# A fitted model's guesses for known or invented materials (not calculations)

Calculations on full-Heusler Co2CrGa with ML-r2SCAN meta-GGA yield an estimated electronic band gap of 0.00 eV.
With ML-r²SCAN+rVV10, we obtain for LuHf7Si7O27(BO3)(O2) (space group Pm) an estimated electronic band gap of 4.65 eV.
Calculations on Ba2Al4SiO10 (space group P-31c) with ML-TASK yield an estimated electronic band gap of 6.70 eV.
With ML-r2SCAN meta-GGA, we obtain for Sc8ThN6 (space group R-3) an estimated electronic band gap of 0.00 eV.
Calculations on Mg4Ga6O12S (space group I-43m) with ML-r2SCAN meta-GGA yield an estimated electronic band gap of 3.65 eV.
Calculations on Ga7Re28Pd7W3C2 (space group I-4) with ML-r2SCAN meta-GGA yield an estimated electronic band gap of 0.00 eV.
Calculations on Ba13Ca2 intermetallic (space group P-1) with ML-r2SCAN meta-GGA yield an estimated electronic band gap of 0.00 eV.
Calculations on barium radium manganese oxide (BaRa3Mn4O12) (space group R-3m) with ML-r2SCAN meta-GGA yield an estimated electronic band gap of 2.32 eV.
Calculations on Sc5Zn3Ag5Au2 intermetallic (space group Pmmm) with ML-r2SCAN meta-GGA yield an estimated electronic band gap of 0.00 eV.
Calculations on thallium gallium antimonide (Tl3GaSb4) (space group Pm) with ML-r²SCAN+rVV10 yield an estimated electronic band gap of 0.00 eV.
With ML-r²SCANh, we obtain for cerium uranium sulfide (Ce2US6) (space group Immm) an estimated electronic band gap of 0.68 eV.
With ML-DFT (PBEsol), we obtain for aluminum tantalum oxide (AlTa3O9) (space group C2/c) an estimated electronic band gap of 4.09 eV.